Machine-learning estimates, not calculations

Task: estimate the estimated DFT-HSE06 result for a complex of a N-on-O substitution and a Cu-on-Zr substitution (N_O–Cu_Zr) in monoclinic ZrO2.
Answer: binding energy (positive if they attract) (between neutral defects) 3.54 eV

Q: What does surrogate DFT-HSE06 give for a complex of the F interstitial and a Na-on-Zn substitution (F_i–Na_Zn) in wurtzite ZnO?
A: The binding energy (positive if they attract) (between neutral defects) is 1.42 eV.

Task: estimate the surrogate DFT-r2SCAN result for Hf migration by the interstitial mechanism in GaP (space group F-43m) (zinc-blende, charge +4).
Answer: migration barrier 2.37 eV

Task: estimate the ML-estimated DFT-HSE06 result for Al on Ge's site next to interstitial Cr in alpha-quartz GeO2 (space group P3121) (remark: shallow levels aren't counted).
Answer: transition level above valence band (0/-1) 5.01 eV

Task: estimate the surrogate DFT-HSE06 result for a complex of the Na interstitial and a Sr-on-Al substitution (Na_i–Sr_Al) in wurtzite AlN.
Answer: binding energy (positive if they attract) (Fermi level at the valence band's top) -0.06 eV

Q: What does ML-predicted DFT-HSE06 give for a complex of a substitutional S atom and a substitutional Pd atom (S_C–Pd_C) in diamond (C) (remark: shallow levels aren't counted)?
A: The transition level above valence band (+2/+1) is 0.4 eV.

Q: What does ML-estimated DFT-HSE06 give for a complex of the C interstitial and a Cl-on-O substitution (C_i–Cl_O) in cubic Sc2O3 (space group Ia-3)?
A: The binding energy (positive if they attract) (Cl_O(-1) + C_i(-2) → Cl_O–C_i(-3)) is 0.57 eV.

Task: estimate the estimated DFT-r2SCAN result for V_Si-mediated Bi_Si diffusion in diamond-cubic Si (space group Fd-3m) (q = 0).
Answer: migration barrier 1.94 eV

Q: What does ML-DFT-HSE06 give for a complex of an Y-on-Ga substitution and a Be-on-Ga substitution (Y_Ga–Be_Ga) in beta-Ga2O3 (space group C2/m)?
A: The binding energy (positive if they attract) (between neutral defects) is 0.31 eV.

Q: What does ML-DFT-HSE06 give for Cl on O's site next to In on Y's site in cubic Y2O3 (space group Ia-3) (remark: shallow levels aren't counted)?
A: The transition level above valence band (0/-1) is 4.94 eV.

Q: What does surrogate DFT-HSE06 give for a complex of the Be interstitial and a Si-on-B substitution (Be_i–Si_B) in h-BN (remark: shallow levels aren't counted)?
A: The transition level above valence band (+1/-1) is 4.65 eV.

Q: What does ML-DFT-HSE06 give for F on O's site next to Lu on Zr's site in HfZrO4 (space group Pc) (an ordered alloy) (remark: shallow levels aren't counted)?
A: The transition level above valence band (0/-2) is 5.4 eV.

Task: estimate the ML-DFT-r2SCAN result for N-vacancy-assisted migration of N-site Au in TiN (titanium nitride) (space group Fm3̄m, cubic) (rock-salt).
Answer: migration barrier 3.72 eV

Q: What does surrogate DFT-HSE06 give for a vacancy of O next to interstitial Ni in MgO (space group Fm-3m)?
A: The binding energy (positive if they attract) (v_O(+2) + Ni_i(+1) → v_O–Ni_i(+3)) is -0.51 eV.

Q: What does estimated DFT-HSE06 give for a complex of a Ca-on-Hf substitution and a C-on-Hf substitution (Ca_Hf–C_Hf) in monoclinic HfO2 (space group P21/c)?
A: The binding energy (positive if they attract) (C_Hf(+2) + Ca_Hf(0) → C_Hf–Ca_Hf(+2)) is 1.58 eV.

Task: estimate the ML-estimated DFT-HSE06 result for a complex of a Sb-on-Sn substitution and an As-on-Sn substitution (Sb_Sn–As_Sn) in α-SnO (space group P4/nmm) (remark: shallow levels aren't counted).
Answer: transition level below conduction band (+2/0) 0.37 eV

Task: estimate the ML-DFT-r2SCAN result for V_Ag-mediated Re_Ag diffusion in fcc Ag (space group Fm-3m).
Answer: migration barrier 1.01 eV

Task: estimate the surrogate DFT-r2SCAN result for W interstitial migration in θ-Al2O3 (space group C2/m) (q = +6).
Answer: migration barrier 2.7 eV

Task: estimate the ML-DFT-HSE06 result for a complex of the O interstitial and the O interstitial (O_i–O_i) in wurtzite GaN.
Answer: binding energy (positive if they attract) (O_i(0) + O_i(+1) → O_i–O_i(+1)) 0.93 eV

Task: estimate the ML-DFT-HSE06 result for P on O's site next to interstitial O in α-quartz SiO2 (space group P3221).
Answer: binding energy (positive if they attract) (P_O(0) + O_i(-1) → P_O–O_i(-1)) 3.65 eV

Q: What does ML-estimated DFT-HSE06 give for a complex of an I-on-Si substitution and an Al-on-Si substitution (I_Si–Al_Si) in 4H-SiC (space group P63mc) (remark: shallow levels aren't counted)?
A: The transition level below conduction band (+1/0) is 1.47 eV.

Task: estimate the ML-DFT-HSE06 result for Hf on In's site next to P on In's site in InGaZnO4 (space group P2/m) (an ordered alloy).
Answer: binding energy (positive if they attract) (Hf_In(+1) + P_In(+2) → Hf_In–P_In(+3)) -0.17 eV

Q: What does ML-DFT-HSE06 give for Na on In's site next to Na on In's site in bixbyite In2O3 (space group Ia-3)?
A: The binding energy (positive if they attract) (Fermi level at the conduction band's bottom) is -1.49 eV.

Task: estimate the ML-predicted DFT-HSE06 result for a complex of a Si-on-La substitution and a N-on-O substitution (Si_La–N_O) in hexagonal La2O3 (remark: shallow levels aren't counted).
Answer: transition level above valence band (+8/+6) 0.51 eV

Task: estimate the ML-predicted DFT-HSE06 result for a complex of a P-on-In antisite and an Al-on-In substitution (P_In–Al_In) in zinc-blende InP (remark: shallow levels aren't counted).
Answer: transition level above valence band (+1/0) 1.02 eV

Q: What does ML-predicted DFT-HSE06 give for a complex of a S-on-As substitution and a Cd-on-Ga substitution (S_As–Cd_Ga) in zinc-blende GaAs (space group F-43m)?
A: The binding energy (positive if they attract) (Cd_Ga(-1) + S_As(+1) → Cd_Ga–S_As(0)) is 0.65 eV.

Task: estimate the surrogate DFT-HSE06 result for a complex of the Mn interstitial and a substitutional S atom (Mn_i–S_Ge) in Ge-I.
Answer: binding energy (positive if they attract) (between neutral defects) 1.31 eV

Task: estimate the ML-DFT-HSE06 result for a complex of the Fe interstitial and the Cu interstitial (Fe_i–Cu_i) in sinoite (Si2N2O).
Answer: binding energy (positive if they attract) (Cu_i(+1) + Fe_i(+1) → Cu_i–Fe_i(+2)) -0.49 eV

Task: estimate the ML-predicted DFT-r2SCAN result for Sb interstitial migration in rutile TiO2 (space group P42/mnm) (q = +3).
Answer: migration barrier 1.49 eV

Task: estimate the ML-DFT-r2SCAN result for V_As-mediated C_As diffusion in zinc-blende AlAs (space group F-43m) (q = -2).
Answer: migration barrier 2.94 eV